According to an ML model of a learned potential, amorphous Si–Al–O–N (26.8 at.% Si, 12.6 at.% Al, 37 at.% O and 23.6 at.% N) has a dens. of 2.74 g/cc.
According to an ML model of a learned potential, amorphous GaSiSe (atomic ratio Ga:Si:Se = 8:13:79) has a dens. of 3.80 g/cc.
At the ML model of a learned potential level, amorphous CrAsTeSe (atomic ratio Cr:As:Te:Se = 19:17:39:25) shows a dens. of 4.89 g/cc.
At the ML model of a learned potential level, amorphous La–Si–O–N (22.2 at.% La, 16.1 at.% Si, 54.3 at.% O and 7.4 at.% N) shows a dens. of 5.02 g/cc.
At the ML model of a learned potential level, amorphous As29Ge18Te53 shows a dens. of 5.19 g/cc.
According to an ML model of a learned potential, amorphous Si–Al–Ta–O–N (14.8 at.% Si, 12.7 at.% Al, 7.8 at.% Ta, 58.3 at.% O and 6.5 at.% N) has a dens. of 3.77 g/cc.
According to an ML model of a learned potential, amorphous GeSi (atomic ratio Ge:Si = 11:89) has a dens. of 3.97 g/cc.
At the ML model of a learned potential level, amorphous Ga–Ta–O–N (36.2 at.% Ga, 4.9 at.% Ta, 43.6 at.% O and 15.3 at.% N) shows a dens. of 5.00 g/cc.
According to an ML model of a learned potential, amorphous As55Sn45 oxide has a dens. of 4.02 g/cc.
According to an ML model of a learned potential, amorphous Si–Ta–Al–O–N (32.6 at.% Si, 2.6 at.% Ta, 1.9 at.% Al, 39.6 at.% O and 23.3 at.% N) has a dens. of 3.08 g/cc.
According to an ML model of a learned potential, amorphous GeSiTeSe (atomic ratio Ge:Si:Te:Se = 44:10:18:28) has a dens. of 4.59 g/cc.
According to an ML model of a learned potential, amorphous Mg–Al–Ta–Si–O (24.8 at.% Mg, 8 at.% Al, 5.5 at.% Ta, 3.8 at.% Si and 58 at.% O) has a dens. of 3.96 g/cc.
According to an ML model of a learned potential, amorphous AsS (atomic ratio As:S = 31:69) has a dens. of 2.74 g/cc.
At the ML model of a learned potential level, amorphous GeSiTeS (atomic ratio Ge:Si:Te:S = 30:12:44:14) shows a dens. of 4.45 g/cc.
According to an ML model of a learned potential, amorphous GaSiAsTeSe (atomic ratio Ga:Si:As:Te:Se = 8:5:52:9:26) has a dens. of 4.52 g/cc.
According to an ML model of a learned potential, amorphous Sr–Ta–Si–Ti–O (24.5 at.% Sr, 12.2 at.% Ta, 1.6 at.% Si, 1.2 at.% Ti and 60.6 at.% O) has a dens. of 5.33 g/cc.